All values below are estimates from a machine-learned model of what the named method would give, not calculations or measurements. Some random noise has been added.

ML-DFT-r2SCAN | the Cd (0001)/MnP-type NiGe (111) boundary decorated with hydrogen impurities at 1.1e15 cm⁻² (remark: not checked against measurements) | relaxed interfacial work of separation | 0.4 J/m2
Note that the ML-DFT-r2SCAN impurity-modified work of separation for a film of Bi (0001) on C49-type HfSi2 (111) with 7.9 carbon atoms per square nanometre at the interface (remark: not checked against measurements) is about 0.4 J/m2.
Property: relaxed work of adhesion; system: the Sn (100)/Nb-terminated 211 MAX-type Nb2AlC (0001) junction incorporating chlorine at an areal density of 12.0 nm^-2 (remark: this method has passed no lab check, and failed one on pairs that react); ML-r²SCAN+rVV10 value: about 0.8 J/m2.
In this work, the relaxed work of separation (cost per unit area of detaching the film, with the impurity on the more favourable face) for Cd (0001) in contact with Mo-terminated cubic perovskite-type SrMoO3 (001) across an interface containing 11.7 atoms of nitrogen per square nanometre (remark: this method has passed no lab check, and failed one on pairs that react) at the ML-r²SCAN+rVV10 level is 0.6 J/m2.
Property: work of separation (relaxed separated slabs minus the joined interface, per unit area, with the impurity on its preferred side); system: Sr (111) on Ta-terminated ε-Fe2N-type Ta2N (10-11) with sulfur at 2.8 atoms per nm² trapped beneath the film (remark: not checked against measurements); ML-DFT-r2SCAN value: about 1.87 J/m2.
In this work, the work of separation for rutile-type MgF2 (110) covered first with carbon impurities at 5.1e14 cm⁻² and then with Cu (111) (remark: not checked against measurements) at the ML-DFT-r2SCAN level is about 0.5 J/m2.
The entry for an interface holding 7.1e14 atoms/cm² of nitrogen between Mo (110) and Ga2O3 (100) (β-gallia type) (remark: this method failed a lab check: a work of adhesion's change between two substrates) records the ML-r²SCAN+rVV10 interfacial work of separation (both surfaces relaxed, impurity retained by the one that binds it more strongly) as 0.77 J/m2.
If ML-r²SCAN+rVV10 is used for the RuAl (110)/ζ-Fe2N-type Mo2C (111) junction incorporating oxygen at an areal density of 10.9 nm^-2 (remark: this method has passed no lab check, and failed one on pairs that react), the resulting work of separation after relaxation is 2.1 J/m2.
The relaxed work of separation (impurity left on the energetically preferred surface) obtained with ML-r²SCAN+rVV10 for lithium niobate-type LiTaO3 (10-10) coated with Au (001), with 1.4e15 magnesium atoms per square centimetre at the boundary (remark: this method failed a lab check: a work of adhesion's change between two substrates) is 1.0 J/m2.
Within the ML-DFT-r2SCAN approximation, the interfacial work of separation for the Cd (0001)/HfO2 (001) (baddeleyite type) interface with hydrogen at 0.80 monolayer coverage (remark: not checked against measurements) takes the value about 0.05 J/m2.
The value we adopt for the ML-DFT-r2SCAN relaxed separation work of the Sn (100)/TaN (11-20) (ε-TaN type) interface after the addition of 1.17 ML of sulfur (remark: not checked against measurements) is 0.2 J/m2.
For a system consisting of B-terminated CuAl2-type W2B (001) covered first with hydrogen at 12.2 atoms per nm² and then with Ca (111) (remark: this method has passed no lab check, and failed one on pairs that react), the ML-r²SCAN+rVV10 relaxed adhesion energy (work per area to split the interface, minimized over which surface keeps the impurity) is 1.3 J/m2.
Evaluating the work of separation after relaxation for Si3N4 (10-10) (β-silicon nitride type) coated with Cr (110), with 9.1 atoms/nm² of fluorine at the boundary (remark: not checked against measurements) with ML-DFT-r2SCAN gives 0.6 J/m2.
At the ML-DFT-r2SCAN level, the relaxed film-substrate work of separation for a layer of Pt (001) on a substrate of rock salt-type KCl (110) with 4.4e14 carbon atoms per square centimetre sandwiched between them (remark: not checked against measurements) is about 0.2 J/m2.
ML-DFT-r2SCAN predicts the interfacial work of separation (both surfaces relaxed, impurity retained by the one that binds it more strongly) for Mg (0001) on V-terminated A15-type V3Si (001) with an amount of phosphorus equivalent to 1.00 ML where the two meet (remark: not checked against measurements) to be 1.4 J/m2.
